Estimated by a model fitted to DFT

Compound; Method; Remark; Result
Pmmn CrSBr(001) with a Fm-3m Cu(100) overlayer; ML-estimated r2SCAN+rVV10; this method failed a lab check: work of separation; work of separation per unit area 0.36 J/m2
P4/mmm TiAlN2(110) [rock salt (100)] on Fm-3m Cu(110); ML-estimated r2SCAN+rVV10; -; work of separation per unit area 1.88 J/m2
Cmmm BiTi8O7(010) on P63/mmc SrAgP(0001); ML-estimated r2SCAN+rVV10; this method failed a lab check: work of separation; work of separation per unit area 1.35 J/m2
I4/mmm SnF4(001) with a Fm-3m InTe(100) overlayer; ML-estimated r2SCAN+rVV10; this method failed a lab check: work of separation; work of separation per unit area 0.33 J/m2
Pm-3n Nb3Sn(100) with a P63/m Nb3Te4(10-10) overlayer; ML-estimated r2SCAN+rVV10; -; work of separation per unit area 2.06 J/m2
Fm-3m La(110) with an I4/mmm WSi2(001) overlayer; ML-estimated r2SCAN+rVV10; -; work of separation per unit area 3.14 J/m2
interface between In(101) and IrO2(101); ML-estimated r2SCAN+rVV10; this method has passed no lab check, and failed one on pairs that react; interface separation energy 2.32 J/m2
interface between Ca(001) and LaPO4(010); ML-estimated r2SCAN+rVV10; this method failed a lab check: a work of adhesion's change between two substrates; interface separation energy 0.74 J/m2
I-42d CuGaSe2(101) with a Pnma IrSi(101) overlayer; ML-estimated r2SCAN+rVV10; this method failed a lab check: work of separation; work of separation per unit area 1.29 J/m2
P6322 BaAl2O4(0001) with a Fm-3m KF(100) overlayer; ML-estimated r2SCAN+rVV10; -; work of separation per unit area 1.07 J/m2
P4/mmm MnIr(101) with a Fd-3m LaMg2(111) overlayer; ML-estimated r2SCAN+rVV10; -; work of separation per unit area 2.8 J/m2
Fm-3m NiSi2(110) with a P21/c MoO2(100) overlayer; ML-estimated r2SCAN+rVV10; -; work of separation per unit area 1.47 J/m2